Surrogate-model predictions

When a vacant In site next to the Ag-on-Ga substitution in crystalline InGaZnO4, with Ga and Zn ordered in rows is calculated with surrogate HSE06 (remark: shallow levels aren't counted), the -1/-3 charge-state transition energy above the VBM is 1.76 eV.
We ran ML-predicted HSE06 on Au on C's site next to interstitial F in diamond (remark: shallow levels aren't counted) and found that its thermodynamic charge transition level (0/-1) from the valence band is 1.79 eV.